Surrogate-model predictions

At the ML-r2SCAN+rVV10 level, P63/mmc Ta3AlC2(0001) on Fd-3m LaMg2(111) shows a work of separation of 3.26 J/m².